Machine-learning estimates, not calculations

Q: What does surrogate DFT-HSE06 give for a complex of tantalum replacing hafnium and titanium replacing hafnium in monoclinic hafnium(IV) oxide?
A: The E_bind (positive = bound) for neutral pair from neutral constituents is 1.16 eV.

Q: What does ML-estimated DFT-HSE06 give for a complex of hafnium replacing zirconium and lithium replacing zirconium in monoclinic zirconium(IV) oxide (P21/c, #14)?
A: The E_bind (positive = bound) for neutral pair from neutral constituents is 0.03 eV.